# ML estimates

Formula & Space group & Case & Theory & Remark & Result \\
\hline
Ti/CdS(0001̄) contact & - & - & ML-DFT (r2SCAN) & - & interface energy -2.04 J/m² \\
orthorhombic CsLiLa₂S₄ & Cmcm & Sb_La & ML-hybrid DFT (HSE06) & further charges may be stable & transition level above valence band (+1/0) 0.95 eV \\